At the ML-r2SCAN+rVV10 level, amorphous P-Ge-S-Sb (32 at.% Ge, 17 at.% S and 6 at.% Sb, balance P) (remark: a learned potential made the glass) shows an energy of formation from the elements of 0.02 eV per atom.

According to ML-r2SCAN with HSE06 band edges, Li on Cd's site in Cd5OSe4 (I-4m2) (remark: further charges may be stable) has a (0/-) defect level above the top of the valence band of 0.39 eV.

According to ML-r2SCAN, Sc4GaTe (Pnma, #62) has a K_0 of 71 GPa.

According to ML-HSE06, Li2PbZrSe3S (Cm) has an estimated band gap of 1.54 eV.